These calculated values have been blurred a little, so none is exact

wurtzite AlN [P63mc], Be on Al's site next to Si on Al's site
functional: approximate DFT-HSE06
binding energy (positive if they attract) (Be_Al(0) + Si_Al(+1) → Be_Al–Si_Al(+1)): -0.32 eV

SnO2 [P42/mnm], Mg migration by the interstitial mechanism, rutile, charge +2
functional: approximate DFT-r2SCAN
migration barrier (along [0 0 1]): 0.75 eV

diamond cubic elemental silicon, Zn-Te pair (Zn_{Si}–Te_{Si})
functional: approximate DFT-HSE06
binding energy (positive if they attract) (Fermi level at the conduction band's bottom): 1.65 eV

ZB gallium monoarsenide, Te-Si pair (Te_{As}–Si_{Ga})
functional: approximate DFT-HSE06
binding energy (positive if they attract) (between neutral defects): -0.41 eV

3C-SiC [F-43m], B on C's site next to B on Si's site
functional: approximate DFT-HSE06
transition level below conduction band (+1/0): 2.19 eV

m-hafnium(IV) oxide, Si-Ca pair (Si_{Hf}–Ca_{Hf})
functional: approximate DFT-HSE06
remark: the host may rearrange around Ca_Hf–Si_Hf(0); the host may rearrange around Ca_Hf(0)
binding energy (positive if they attract) (between neutral defects): 1.74 eV

zinc-blende indium monophosphide [#216], P-Cd pair (P_{In}–Cd_{In})
functional: approximate DFT-HSE06
binding energy (positive if they attract) (Fermi level at mid-gap): 0.4 eV

wurtzite GaN [P63mc], Al on Ga's site next to Li on Ga's site
functional: approximate DFT-HSE06
binding energy (positive if they attract) (Fermi level at the valence band's top): -0.07 eV

rutile GeO2 [P42/mnm], Ga on Ge's site next to Ga on Ge's site
functional: approximate DFT-HSE06
transition level above valence band (-1/-2): 0.61 eV

anatase titanium(IV) oxide [#141], Nb-Al pair (Nb_{Ti}–Al_{Ti})
functional: approximate DFT-HSE06
binding energy (positive if they attract) (between neutral defects): 2.98 eV

2H-tungsten(IV) selenide [#194], H-vacancy pair (H_{i}–Va_{W})
functional: approximate DFT-HSE06
binding energy (positive if they attract) (v_W(-2) + H_i(+1) → v_W–H_i(-1)): 1.89 eV

wurtzite zinc monoxide, Sn-Si pair (Sn_{Zn}–Si_{Zn})
functional: approximate DFT-HSE06
remark: Si_Zn–Sn_Zn(+4) may not be converged
transition level above valence band (+4/+2): 1.37 eV